# Output of a DFT surrogate (not calculations)

ML-r²SCAN+rVV10 with HSE06 band edges run on P4/mbm Mo3B2(201) on I41/a BaWO4(001) (remark: this method failed a lab check) finished: p-type Schottky barrier height = 4.60 eV
ML-r²SCAN+rVV10 with HSE06 band edges run on MoP(10-11) (P-6m2)/As2Se3(010) (P21/c) (remark: this method failed a lab check) finished: p-type Schottky barrier height = 0.82 eV
ML-r²SCAN+rVV10 with HSE06 band edges run on HfB2(0001) (P6/mmm)/CdSe(11-20) (P63mc) (remark: this method failed a lab check) finished: p-type Schottky barrier height = 1.81 eV
ML-r²SCAN+rVV10 with HSE06 band edges run on ZrB2(10-11) (P6/mmm)/RbGeI3(100) (Pm-3m), lattice match 3 (remark: this method failed a lab check) finished: p-type Schottky barrier height = -0.22 eV
ML-r²SCAN+rVV10 with HSE06 band edges run on TiIr3(100) (Pm-3m)/ZnS(110) (F-43m) (remark: this method failed a lab check) finished: p-type Schottky barrier height = 2.18 eV
ML-r²SCAN+rVV10 with HSE06 band edges run on YH2(110) (Fm-3m)/LiCl(100) (Fm-3m), lattice match 2 (remark: this method failed a lab check) finished: p-type Schottky barrier height = 5.72 eV
ML-r²SCAN+rVV10 with HSE06 band edges run on Rh2P(110) (Fm-3m)/Y2Ti2O7(100) (Fd-3m) (remark: this method failed a lab check) finished: p-type Schottky barrier height = 3.21 eV
ML-r²SCAN+rVV10 with HSE06 band edges run on MoSi2(001) (I4/mmm)/BP(110) (F-43m) (remark: this method failed a lab check) finished: p-type Schottky barrier height = 0.67 eV
ML-r²SCAN+rVV10 with HSE06 band edges run on Ti2AlN(0001) (P63/mmc)/Hf2N2S(0001) (P-3m1) (remark: this method failed a lab check) finished: p-type Schottky barrier height = 1.92 eV
ML-r²SCAN+rVV10 with HSE06 band edges run on NiGe(101) (Pnma)/AlP(110) (F-43m) (remark: this method failed a lab check) finished: p-type Schottky barrier height = 1.46 eV
ML-r²SCAN+rVV10 with HSE06 band edges run on PrHg(110) (Pm-3m)/Ag2MoO4(111) (Fd-3m) (remark: this method failed a lab check; 4f levels left out) finished: p-type Schottky barrier height = 2.43 eV
ML-r²SCAN+rVV10 with HSE06 band edges run on CoGa(110) (Pm-3m)/Ca2SiO4(100) (Pnma) (remark: this method failed a lab check) finished: p-type Schottky barrier height = 2.89 eV
ML-r²SCAN+rVV10 with HSE06 band edges run on ErMg(110) (Pm-3m)/KCl(100) (Fm-3m) (remark: this method failed a lab check; 4f levels left out) finished: p-type Schottky barrier height = 5.67 eV
ML-r²SCAN+rVV10 with HSE06 band edges run on CoSi2(110) (Fm-3m)/NiSi3P4(101) (I-42m) (remark: this method failed a lab check) finished: p-type Schottky barrier height = 0.41 eV
ML-r²SCAN+rVV10 with HSE06 band edges run on WSi2(001) (I4/mmm)/SnO2(110) (P42/mnm) (remark: this method failed a lab check) finished: p-type Schottky barrier height = 3.19 eV
ML-r²SCAN+rVV10 with HSE06 band edges run on Fm-3m Au(110) on C2/c Y2SiO5(10-1) (remark: this method failed a lab check) finished: p-type Schottky barrier height = 3.42 eV